Formula; Symmetry; System; Functional; Remark; Result
rhombohedral RbErS₂ (101̄4)/cubic FeS₂ (100); -; -; ML-r²SCAN+rVV10; -; interface dipole -1.1 eV
CoGe₂S₄; C2; native Co interstitial (Coᵢ), optimal growth conditions for forming the defect; ML-r²SCAN with HSE06 band edges; further charges may be stable; formation energy with Fermi level at valence band top (charge 0) 1.8 eV
CuZn (110) on rhombohedral trifluoride-type AlF₃ (101̄0); -; -; ML-r²SCAN+rVV10; this method failed a lab check; contact angle 150 degrees
CrGa2F12; P-1; -; ML-r²SCAN+U+rVV10 shifted to the HSE06 gap; -; direct absorption at 589 nm 0 per μm